Source of all values: a machine-learned model estimating the named method's output, not calculations or measurements. Some random noise has been added.

With exchange and correlation described by ML-predicted r2SCAN, the work of separation after relaxation for Au(111) on baddeleyite-type ZrO2(001) with Cl at 13.0 atoms per nm² trapped beneath the film (remark: not checked against measurements) is 0.3 J/m2.
For a system consisting of the Cr(110)/KCl(110) (rock salt structure) interface with an amount of B equivalent to 1/3 ML (remark: this method failed a lab check: a work of adhesion's change between two substrates), the ML-predicted r2SCAN+rVV10 work of separation is 0.7 J/m2.
For tetragonal SrTiO3 containing the Zn interstitial and N at a site normally held by O as nearest neighbours (remark: all defects neutral), we find the ML-predicted HSE06 pairwise binding energy to be 3.10 eV.
What does ML-predicted HSE06 give for the binding energy (drop in energy from two distant neutral defects to one neutral pair) of the 1NN complex of O at a site normally held by S with an interstitial N atom in bulk 2H-MoS2? 0.6 eV.
Density functional theory with ML-predicted r2SCAN puts the interfacial segregation energy (energy at the preferred interface site, taking the semiconductor interior as zero) for NbC on Si(001) with a single Pt interstitial at the interface (remark: an idealized interface) at -3.1 eV.
For the pair stabilization energy (energy saved by combining two neutral defects into a neutral complex) for SiGe with one N atom in place of a host Si atom sitting right next to Na occupying one Ge site, the ML-predicted HSE06 value is 2.9 eV.
According to ML-predicted r2SCAN, the interfacial segregation energy for a single Li interstitial at the Si(111) face beneath a layer of ZrW2 (remark: an idealized interface) equals -0.25 eV.
For a defect pair in bixbyite Sc2O3 with a single Mn interstitial next to In occupying one Sc site, the ML-predicted HSE06 pair binding energy (neutral charge states, negative if unbound) is 0.76 eV.
For reference, the ML-predicted r2SCAN segregation energy per atom (most stable interface position minus a position inside the semiconductor) for one B atom in place of a host Si atom at the Si(001) face beneath a layer of Ta2AlC (MAX phase) (remark: an idealized interface) is -1.0 eV.
The short answer is that the ML-predicted r2SCAN interfacial work of separation (both surfaces relaxed, impurity retained by the one that binds it more strongly) for Ir(111) deposited over 3.4 atoms of B per square nanometre on CeO2(111) (fluorite structure) (remark: not checked against measurements) is about 1.9 J/m².
Property: relaxed work of adhesion; system: Au(111) deposited over 7.9e14 N atoms per square centimetre on Re-ended rhenium diboride-type ReB2(0001) (remark: not checked against measurements); ML-predicted r2SCAN value: 0.6 J/m2.
Based on ML-predicted HSE06, the pair stabilization energy (energy saved by combining two neutral defects into a neutral complex) for a single O interstitial next to Ag at an interstitial site in 4H-SiC is estimated at 2.67 eV.
Turning to an interstitial Hf atom at the interface of amorphous Hf2La2O7 on Si(001) (remark: an idealized interface; a learned potential made the glass), the ML-predicted r2SCAN segregation energy (final minus initial energy as the dopant leaves the semiconductor interior for the best interface site) amounts to -3.06 eV.
Modelling substitutional N on the S site as a nearest neighbour of a single Nb atom replacing Mo in bulk 2H-MoS2 (remark: all defects neutral) with ML-predicted HSE06, one finds that the pairwise binding energy is about 0.4 eV.
For interstitial Au at the boundary between Ge(111) and a film of BaSi (remark: an idealized interface), ML-predicted r2SCAN gives the bulk-to-interface segregation energy as about -2.8 eV.
With the ML-predicted HSE06 functional, the binding energy for W at a site normally held by Al with the C-on-O substitution as its nearest neighbour in α-Al2O3 (remark: all defects neutral) works out to about 4.0 eV.
